- hexagonal La3CrO6Cl3 (space group P63/m, hexagonal), for T = 300 K: ML-r2SCAN meta-GGA phonon frequency at which cumulative κ_lat reaches 50% of the total 49.1 1/cm
- orthorhombic La2Ag2Ga (space group Immm, orthorhombic): ML-r2SCAN meta-GGA wavelength of the reflectance dip 495 nm